compound	space group	method	average sound velocity [km s⁻¹]
hexagonal Au6Sc5Y	P6_322	ML-r2SCAN	2.04